Estimates, from a fitted model

Columns: ML-estimated enthalpy of formation ΔH_f [eV per atom]; ML-estimated Young modulus [GPa]; ML-estimated point of fusion [K]; ML-estimated Debye temperature θ_D [K]
HCl3O8 (P21/c): -0.12 17.6 250 212
P1 Ti4: -0.70 210 2000 442
As6 O24 Tm1 V3: -1.88 81 1000 386
Ni₀.₈₂Nb₀.₁₈O: -1.56 202 1800 503
Sc1 Si6 (Pm3̄m): -0.09 137 1100 530
O2 Rh2 S1: -0.82 198 1600 425
Cd1 O8 Re2: -1.58 31.1 880 194
Co2Te9S12 (Pm-3): -0.11 42.6 690 208
In4 Pd3: -0.59 115 1200 244
Ta5 W3: -0.08 225 3200 287
Hg1 Zr2 (I4/mmm): -0.23 120 1600 256
Ca12HoS3N7: -1.45 106 1800 433
C4 O4 Si1: -1.03 29.4 710 334
Co2 Cs1 O5 V1: -1.93 67 1400 314
Lu1 Si3: -0.38 153 1400 405
Hf5 Si4 (Pnma): -0.89 243 2600 374
Cd3 N2: 0.25 106 1200 279
Bi1 Li3 Se3: -0.97 41.5 1000 215
Hf7 Rh1: -0.26 104 1900 192
Ba9 N2 Si3: -0.53 32.8 1100 159
Bi1 H3: 0.28 18.6 320 147
Fe1 Nd1 Sn2: -0.49 91 1300 247
Ir2 Y3: -0.73 81 1700 207
Cd2 F1: -1.06 51 770 193
Cu2 Pt1: -0.12 172 1400 317
Al7Rh3: -0.78 216 1700 499
Fe1 Ir3: -0.07 427 2100 372
As3 O16 Sb3 Si2: -1.85 79 1100 354
Gd6 Mn1 O12 S3 Sb2: -2.85 112 1700 327
Ca1 Cl2 O6: -0.84 32.5 600 292
Be3 In4 Pd1: -0.11 110 980 288
Li1 Se1: -1.04 40.3 900 262